Learned estimates of DFT results for known or invented materials:

## trigonal DyCrTeO6 (P-31c)
ML-r²SCAN+U and HSE06 results
static dielectric constant ε0: 12

## interface of AlAs1−xSbx (x = 0.125) with In0.25Al0.25Ga0.5P0.5625Sb0.4375, (001) orientation, at the in-plane lattice constant of Si
ML-HSE06 with spin–orbit coupling results
remark: this method failed a lab check
conduction band offset ΔEc (positive if lower in AlAs0.875Sb0.125): 0.2 eV

## non-crystalline Sb2Te73Se25 (at.%)
ML-r²SCAN+rVV10 results
remark: a learned potential made the glass
formation energy per atom: 0.1 eV/atom

## interface between zirconium nitride and gallium nitride (000-1)
ML-r²SCAN with HSE06 band edges results
remark: this method failed a lab check
n-SBH: 0.4 eV